Task: estimate the ML-DFT (r2SCAN) result for the (11-20) surface of CaZrZn17 in R3m.
Answer: surface energy 1.19 J/m2

Task: estimate the ML-r2SCAN+rVV10 result for Ba3Sr3SiTe2S6 in Cc, monoclinic.
Answer: bulk modulus 39.7 GPa

Task: estimate the ML-DFT (r2SCAN) result for La2OSCl2 in P63/m.
Answer: mean electron mass 1.74 m_e

Q: What does ML-DFT (r2SCAN) give for amorphous iron-cobalt-boron (35 at.% Fe, 29 at.% Co and 36 at.% B) (remark: a learned potential made the glass; the modulus is about 15% above a fully relaxed glass's)?
A: The Young's modulus is 216 GPa.

Q: What does ML-DFT (r2SCAN) give for As4Os13Pd13 in P-1?
A: The plasma energy in r2SCAN is 2.62 eV.

Q: What does ML-r2SCAN+rVV10 with HSE06 band edges give for Li(111) [Im-3m] deposited on LuVO4(100) [I41/amd] (remark: this method failed a lab check)?
A: The electron barrier is 0.36 eV.

Task: estimate the ML-r2SCAN+rVV10 result for ZnO(0001)A [P63mc] covered by WS2(0001) [P63/mmc] (remark: this method failed a lab check).
Answer: work of separation 0.59 J/m²

Task: estimate the ML-DFT (r2SCAN) result for Ni in Ru at 600 K.
Answer: free energy of segregation to grain boundaries -0.38 eV